Please note that all values here are machine-learned estimates of the indicated method's results, not actual calculations or measurements. Some random noise has been added.

Going by ML-estimated HSE06, the defect binding energy (pair and separate parts all uncharged, positive means bound) for θ-Al2O3 containing an interstitial Ta atom and a single B interstitial as nearest neighbours should be about 3.3 eV.
With ML-estimated HSE06, the defect binding energy (pair and separate parts all uncharged, positive means bound) for the nearest-neighbour configuration of the Zn interstitial and a single Co interstitial in SiGe is 1.1 eV.
Evaluating the binding energy (drop in energy from two distant neutral defects to one neutral pair) for a pair of adjacent defects in WS2 (P63/mmc) comprising a single Ag atom replacing W and the C_i defect with ML-estimated HSE06 gives about 1.5 eV.
ML-estimated r2SCAN predicts the segregation energy for substitutional Sb on the Si site at the interface of Si(001) with an overlayer of Be5Au (remark: an idealized interface) to be about -1.0 eV.
The value we adopt for the ML-estimated HSE06 neutral-state binding energy of Si containing N on a host lattice site and one Hf atom in place of a host Si atom as nearest neighbours is 1.8 eV.
System: a defect pair in SiGe with the Ca_Ge substitutional defect next to one Nb atom in an interstitial position; functional: ML-estimated HSE06; defect binding energy (pair and separate parts all uncharged, positive means bound): 2.45 eV.
Q: What is the ML-estimated HSE06 binding energy (drop in energy from two distant neutral defects to one neutral pair) for a pair of adjacent defects in Al2O3 (C2/m) comprising Sb on the Al sublattice and a single C atom replacing Al? A: 1.86 eV.
Property: defect-pair binding energy (all species neutral, positive for attraction); system: a pair of adjacent defects in β-Si3N4 comprising a single O interstitial and Pt on the Si sublattice; ML-estimated HSE06 value: 1.5 eV.
The ML-estimated r2SCAN prediction for the impurity-modified work of separation of Nb(110) on TiAl-ended antiperovskite-type Ti3AlC(111) with S at 8.9 atoms per nm² trapped beneath the film (remark: not checked against measurements) is 2.5 J/m2.
The pair binding strength (energy by which the neutral pair lies below its separate neutral constituents) for Mo on the Ga sublattice paired with Nb substituting for Ga at nearest-neighbour distance in GaSb (F-43m), according to ML-estimated HSE06, is about 0.4 eV.
The ML-estimated HSE06 value of the total complex binding energy (summed formation energies of the neutral constituents minus that of the neutral cluster) for the N3SnV complex in silicon is 7.94 eV.
In ML-estimated HSE06, the association energy (energy released on pairing, with all species neutral) associated with a single Se atom replacing S and Cl on the S sublattice in adjacent positions in the ZnS (F-43m) lattice is about 0.4 eV.
With exchange and correlation described by ML-estimated r2SCAN, the interfacial segregation energy for the Te_Si substitutional defect at the boundary between Si(001) and a film of TiPdGe (remark: an idealized interface) is -2.2 eV.
We report the ML-estimated HSE06 defect binding energy (pair and separate parts all uncharged, positive means bound) for a defect pair in TiO2 (P42/mnm) with a single Al interstitial next to an extra Li atom between lattice sites as 0.7 eV.
The short answer is that the ML-estimated HSE06 association energy (energy released on pairing, with all species neutral) for a defect pair in bixbyite In2O3 with an interstitial Zn atom next to an extra W atom between lattice sites is 0.1 eV.
The ML-estimated HSE06 value of the interstitial-to-cluster binding energy for a vacancy with four N on neighbouring lattice sites in Si (Fd-3m) with an interstitial N atom attached (remark: all defects neutral) is 1.42 eV.
